Q: What does ML-r2SCAN+rVV10 with HSE06 band edges give for interstitial H in SrGeSiS4 (P21/m) (in the growth that favours it most) (remark: further charges may be stable)?
A: The formation energy at the VBM for charge state +1 is -0.02 eV.

Task: estimate the ML-r2SCAN with HSE06 band edges result for Sm on Zn's site in Zn4Cd4SnGe7As16 (R3) (in the growth that favours it most) (remark: further charges may be stable).
Answer: formation energy at the VBM for charge state +1 1.70 eV